# Predictions of a model fitted to DFT for known or invented materials (not first-principles results)

Calculations on R-3m NaYS2(0001) on Fm-3m Al(100), fit 3 with ML-r2SCAN+rVV10 (remark: this method failed a lab check) yield a work of interfacial separation of 0.33 J m-2. Calculations on a TiS3(001) [P2_1/m]/Bi2Te3(0001) [R-3m] stack with ML-r2SCAN+rVV10 (remark: this method failed a lab check) yield a work of interfacial separation of 0.28 J m-2. Calculations on a GeS(100) [Pnma]/BeAl2O4(100) [Pnma] stack with ML-r2SCAN+rVV10 (remark: this method failed a lab check) yield a work of interfacial separation of 1.02 J m-2. Calculations on a TbN(100) [Fm-3m]/BaO(100) [Fm-3m] stack with ML-r2SCAN+rVV10 (remark: this method failed a lab check) yield a work of interfacial separation of 0.72 J m-2. With ML-r2SCAN+rVV10, we obtain for a Mg2Ge(111) [Fm-3m]/CuScO2(10-10) [P6_3/mmc] stack (remark: this method failed a lab check) a work of interfacial separation of 0.80 J m-2. With ML-r2SCAN+rVV10, we obtain for a SrZnO2(001) [Pnma]/MoTe2(0001) [P6_3/mmc] stack (remark: this method failed a lab check) a work of interfacial separation of 0.44 J m-2. Calculations on a PtGe(101) [Pnma]/GeSe(100) [Pnma] stack with ML-r2SCAN+rVV10 (remark: this method failed a lab check) yield a work of interfacial separation of 1.00 J m-2. Calculations on F-43m ZnS(110) on R-3m YOF(0001) with ML-r2SCAN+rVV10 (remark: this method failed a lab check) yield a work of interfacial separation of 0.47 J m-2. With ML-r2SCAN+rVV10, we obtain for a NaBr(100) [Fm-3m]/CoSi2(111) [Fm-3m] stack (remark: this method failed a lab check) a work of interfacial separation of 0.36 J m-2. With ML-r2SCAN+rVV10, we obtain for a Ta(100) [Im-3m]/MgCl2(0001) [P-3m1] stack (remark: this method failed a lab check) a work of interfacial separation of 0.28 J m-2. With ML-r2SCAN+rVV10, we obtain for an In2Si2O7(110) [C2/m]/KF(100) [Fm-3m] stack (remark: this method failed a lab check) a work of interfacial separation of 0.70 J m-2. With ML-r2SCAN+rVV10, we obtain for R-3m PdCoO2(0001) on Pm-3m ScRh3(100) (remark: this method failed a lab check) a work of interfacial separation of 5.32 J m-2. Calculations on F-43m BAs(110) on P212121 ZnO2H2(101) with ML-r2SCAN+rVV10 (remark: this method failed a lab check) yield a work of interfacial separation of 1.19 J m-2. With ML-r2SCAN+rVV10, we obtain for a KCl(100) [Fm-3m]/CuGaTe2(110) [I-42d] stack (remark: this method failed a lab check) a work of interfacial separation of 0.18 J m-2. Calculations on Cmcm Pd3S(001) on Pm-3m HoRh(100), fit 3 with ML-r2SCAN+rVV10 (remark: this method failed a lab check) yield a work of interfacial separation of 3.73 J m-2. Calculations on P-4m2 InGaAs2(100) [zincblende (110)] on Pnma BaCO3(100) with ML-r2SCAN+rVV10 (remark: this method failed a lab check) yield a work of interfacial separation of 0.65 J m-2.